Machine-learning estimates, not calculations

According to ML-HSE06, C on Ge's site next to W on Ge's site in germanium has a binding energy with pair and constituents neutral of 0.46 eV.
At the ML-HSE06 level, the nearest-neighbour configuration of the Fe interstitial and the P_Si substitutional defect in β-Si3N4 shows a binding energy (positive if they attract) (P_Si(+1) + Fe_i(0) → P_Si–Fe_i(+1)) of 0.45 eV.
According to ML-predicted r2SCAN, Te-site O with an adjacent Te vacancy [+2] in zinc-blende ZnTe has a diffusion barrier of 1.52 eV.
At the estimated HSE06 level, Ge in place of one B atom beside a Be atom occupying a B site in cubic BAs (space group F-43m) shows a fixed-charge binding energy for Be_B(-1) + Ge_B(+1) → Be_B–Ge_B(0) of 0.44 eV.
According to estimated HSE06, the Au_C-Ti_C complex in diamond has a binding energy associated with Au_C(+1) + Ti_C(+1) → Au_C–Ti_C(+2) of 3.49 eV.
According to estimated HSE06, interstitial Mn next to interstitial O in cubic BN has a binding energy of the -1 complex of 2.97 eV.
According to ML-estimated HSE06, the Ge-on-Mg substitution immediately neighbouring N substituting for O in rock-salt MgO (remark: shallow levels aren't counted) has a E_C − ε(+2/+1) of 5.86 eV.
At the surrogate HSE06 level, substitutional Ta on the Hf sublattice paired with an extra, interstitial Cu atom in monoclinic HfO2 shows a binding energy (positive if they attract) (Fermi level at the conduction band's bottom) of 0.28 eV.
At the ML-predicted r2SCAN level, migration of interstitial Mn in ZrO2 (space group P42/nmc) (tetragonal, charge +3) shows a long-range migration barrier of 2.08 eV.
At the surrogate HSE06 level, Pd on Si's site next to interstitial N in Si-I (remark: shallow levels aren't counted) shows a +1/0 ionization level above the VBM of 0.38 eV.
At the surrogate r2SCAN level, the -1 state of interstitially diffusing H in SiO2 (α-quartz) shows a migration barrier of 0.75 eV.
According to estimated r2SCAN, Si-site Sc with an adjacent Si vacancy in charge state -1 in 3C-SiC has a migration energy of 4.34 eV.
At the ML-estimated HSE06 level, Sc occupying one Be site adjacent to an interstitial N atom in wurtzite BeO shows a binding energy, neutral complex from neutral partners of 5.9 eV.
At the surrogate HSE06 level, Lu on the Ga sublattice adjacent to In at a site normally held by Ga in β-Ga2O3 shows a Fermi-level-dependent binding energy at the conduction band's bottom of -0.02 eV.
According to ML-HSE06, C on Zr's site next to In on Zr's site in Hf0.5Zr0.5O2 in hafnia's polar orthorhombic form, with Hf and Zr in alternate (001) planes has a binding energy (positive if they attract) (C_Zr(-2) + In_Zr(-1) → C_Zr–In_Zr(-3)) of 0.07 eV.
According to ML-HSE06, the N vacancy immediately neighbouring Mo substituting for Ga in wurtzite GaN (space group P63mc) has a defect-pair binding energy for Mo_Ga(+1) + v_N(+1) → Mo_Ga–v_N(+2) of 0.21 eV.
According to ML-predicted HSE06, one P atom in place of a host O atom as a nearest neighbour of a single Fe interstitial in theta-Al2O3 (space group C2/m) has a binding energy (positive if they attract) (P_O(+3) + Fe_i(+3) → P_O–Fe_i(+6)) of -2.21 eV.
At the estimated HSE06 level, Zn on Ti's site next to interstitial F in anatase TiO2 shows an energy released by the reaction Zn_Ti(0) + F_i(0) → Zn_Ti–F_i(0) of 0.76 eV.
According to ML-HSE06, Mn substituting for In next to an O atom occupying a P site in zinc-blende InP has a pair binding energy for a Fermi level at the valence band's top of 0.28 eV.
According to surrogate r2SCAN, Hf(i) [+4] in GaAs (zinc-blende) has a migration energy of 2.02 eV.
According to ML-hybrid DFT (HSE06), the complex formed by a Si substitutional on Cd and vanadium in an interstitial position in sphalerite-type cadmium telluride has a binding energy (positive if they attract) (between neutral defects) of 0.65 eV.
According to ML-HSE06, Zr in place of one Sr atom beside Fe on the Ti site in tetragonal SrTiO3 (remark: shallow levels aren't counted) has a location of ε(+4/+3) above the valence band edge of 0.31 eV.
At the ML-estimated r2SCAN level, substitutional Ga on the N sublattice diffusing with a N vacancy in TaN (space group P-6m2) (WC-type) shows a migration enthalpy of 4.96 eV.
At the ML-r2SCAN level, H_i in fluorite-type NiSi2 shows a migration barrier of 0.59 eV.